These calculated values have been blurred a little, so none is exact.

In approximate r2SCAN, the vacancy formation energy associated with diffusion of the Pd_Cu-Va_Cu complex in fcc copper (Fm-3m) is 1.3 eV.
Our approximate HSE06 estimate of the shift of the band offsets (Si less Si0.75Ge0.25) for Sn in place of Ge or Si at the interface of Si on Si0.75Ge0.25(001) (1.66×10¹⁴ per cm²) (remark: the alloy is an ordered stand-in) is about 0.00 eV.
The approximate r²SCAN+rVV10 with HSE06 band edges electron barrier from the lower sheet into the upper for MoSTe on MoS2 is about 0.92 eV.
The approximate r²SCAN (VASP, relaxed) functional places the segregation energy from the bulk for a-Ti0.50Si0.50/Si (contact sample 1, dopant: Ga_Si, plane 2, site 1, NN: 4 Si) at about -0.57 eV.
In approximate HSE06, the binding energy (positive if they attract) (between neutral defects) associated with Al_Zn-Va_In in IGZO (P2/m, atomically ordered alloy) (remark: Al_Zn–v_In(0) can rearrange into a lower defect; Al_Zn–v_In can rearrange into a lower defect; the host may rearrange around v_In(0)) is about 1.91 eV.
For Cd_Ga-Va_Ga in wurtzite gallium nitride (remark: Cd_Ga–v_Ga(+2) can rearrange into a lower defect; the host may rearrange around Cd_Ga–v_Ga(+2); Cd_Ga–v_Ga(+1) can rearrange into a lower defect; the host may rearrange around Cd_Ga–v_Ga(+1); Cd_Ga–v_Ga can rearrange into a lower defect), the transition level above valence band (+2/+1) at the approximate r2SCAN level of theory is -0.11 eV.
